Learned estimates of DFT results for real and hypothetical materials.

When the interface between Ta2Ni and Ga2AsSb(110) is calculated with ML-r²SCAN, the interface energy is 0.8 J/m².

We ran an ML model of the study of adsorption in HSE06+D4 (starting from r²SCAN's structures) on the (110) CaIr2P2 surface [I4/mmm] and found that its adsorption energy of CH3 by HSE06+D4 is 0.4 eV.

When IrMgZn2 [Cmcm] is calculated with ML-r²SCAN, the formation energy is -0.3 eV per atom.

When C2H4Cl2HgN4 [P21/c] is calculated with ML-HSE, the estimated band gap is 4.3 eV.

When Cu(111) on PdCoO2(01−12) is calculated with ML-r²SCAN+rVV10 (remark: this method failed a lab check), the work of separation is 2.1 J/m².

When C(i) diffusion in CMgTiZr2 [P4/mmm] (path: the easiest) is calculated with ML-r²SCAN on a learned potential's paths, the migration barrier is 1.6 eV.

When amorphous Ta58In42 oxide is calculated with ML-r²SCAN (remark: a learned potential made the glass), the static dielectric constant is 18.

When Si(100) grown on CuCrO2(1-102), lattice match 2 is calculated with ML-r²SCAN+rVV10 with HSE06 band edges, the valence offset (film less substrate) is 1.3 eV.